Surrogate-model predictions

α-Al(100) deposited on α-MoB(001) | estimated r2SCAN+rVV10 | work of separation: 3.27 J/m²